Formula & Symmetry & Case & Functional & Median speed of heat-carrying phonons [km/s] \\
\hline
TlSrIO$_6$ & P6$_3$22, No. 182 & at 300 K & ML-r²SCAN & 2.2 \\